amorphous Hf65Ta35 oxynitride with 11% N by ML-r²SCAN with HSE06's shift (remark: a learned potential made the glass; this method failed a lab check) -> estimated Tauc gap energy ET 4.1 eV
Fm-3m NaI(100) on R3m MoS2(0001) by ML-r²SCAN+rVV10 (remark: this method failed a lab check) -> W_sep 0.2 J/m2
hexagonal BN (0001)/cubic BaS (100) stack by ML-r²SCAN+rVV10 (remark: this method failed a lab check) -> W_sep 0.3 J/m2
SmHo3S6 (samarium holmium sulfide) (P2_1/m) by ML-DFT-HSE06 -> high-frequency dielectric constant 6.0